{"compound": "AuSbS", "space_group": "Pca2_1", "method": "ML-r2SCAN + spin-orbit coupling", "valence spin splitting [meV]": 57.13}